| crystal | space group | functional | F$_{vib}$ including zero-point energy at 298 K [meV/atom] |
|---|---|---|---|
| CuPt$_{2}$F$_{12}$ | P$\bar{1}$, triclinic | ML-r2SCAN+rVV10 | 22 |
| LaCsO$_{3}$ | Pbcm, orthorhombic | ML-r²SCAN | -7 |
| Na$_{2}$ZnSiSe$_{4}$ | P4/nbm, tetragonal | ML-r2SCAN+rVV10 | -34 |
| CuSiF$_{6}$ | C2, monoclinic | ML-r²SCAN | 41 |